Machine-learning estimates, not calculations

## Fm-3m Cs2PtCl6(110) on Fd-3m Gd2Sn2O7(110)
estimated r2SCAN+rVV10 results
work of interfacial separation: 0.5 J/m^2